# Values estimated by a neural network for materials that may not exist (not first-principles results)

ML-r2SCAN+rVV10 predicts that amorphous W83N15B2 oxide (remark: a learned potential made the glass) has an energy of formation of -2.13 eV atom⁻¹.
ML-r2SCAN+rVV10 predicts that amorphous Al–C–H (29 at.% Al, 53 at.% C and 18 at.% H, ρ = 2.428 g/cm³) (remark: a learned potential made the glass) has an energy of formation of 0.16 eV atom⁻¹.